Tl (0001)/single-layer MoSSe (S side down) contact
functional: ML-r2SCAN+rVV10
W_ad (unrelaxed): 0.53 J/m²

a-Ga–Ge–Te–S (16 at.% Ga, 3 at.% Ge, 66 at.% Te and 15 at.% S)
functional: ML-r2SCAN+rVV10
remark: a learned potential made the glass
mass density (ρ): 5.19 g/cc

K(110) on HfO2(101) (tetragonal zirconia structure)
functional: ML-r2SCAN+rVV10 with HSE06 band edges
Schottky barrier to the conduction band: 0.82 eV

hexagonal aluminium (P63/mmc), single chromium impurity atom
functional: ML-DFT-r2SCAN
enthalpy of solution from the pure element: -0.23 eV

orthorhombic caesium peroxide (Immm), (1 1 2) face
functional: ML-DFT-r2SCAN
surface energy: 0.17 J/m²

Sb-doped Au at 550 K
functional: ML-DFT-r2SCAN
ΔG_seg (bulk → GB): -0.36 eV

Tl (0001)/single-layer WSSe (S side down) contact
functional: ML-r2SCAN+rVV10 with HSE06 band edges
remark: this method failed a lab check
Schottky barrier to the conduction band: 0.21 eV

orthorhombic Ba2SnS4 (Pnma), (0 0 1) face
functional: ML-DFT-r2SCAN
surface energy: 0.37 J/m²